ThY2Au6 (P6/mmm)
functional: ML-r2SCAN
imaginary part of the interband dielectric function at 3 eV: 7.24